A fitted model's guesses for known or invented materials:

Hf6TiNb2SiN10 [Cm] was studied in ML-r²SCAN, where its shear modulus equals 147 GPa. Within ML-r²SCAN, a dilute Sc dopant in titanium [P63/mmc] is found to have a solution enthalpy referenced to the pure solute element of 0.44 eV. Tm_Ca in double perovskite NbScCa2O6 was studied in ML-DD-RSH-CAM (remark: further charges may be stable; 4f levels left out), where its trap level E_t − E_v (+1/0) equals 5.35 eV. Within ML-r²SCAN, Ti3SbMo2As3C3 [C2/c] is found to have an intraband plasma frequency of 2.73 eV. Within ML-r²SCAN, AuPd12Zn3V2Mn [P21/c] is found to have an estimated electronic band gap of 0.00 eV. calcium aluminum mercury chloride (CaAl4HgCl16) [P4/mcc] was studied in ML-r²SCAN (remark: without LO-TO splitting), where its maximum zone-center phonon frequency (no LO-TO splitting) equals 563 cm⁻¹. Within ML-RPBE, the (31-1) facet of bismuth zinc gallium oxide (BiZnGaO4) [C2/m] is found to have an OH adsorption energy (RPBE) of 1.43 eV. tetragonal Tb2O2Te(103) contacted by cubic HoRh(110) was studied in ML-r2SCAN+rVV10 with HSE06 band edges (remark: this method failed a lab check; 4f levels left out), where its Φ_Bn equals 0.37 eV.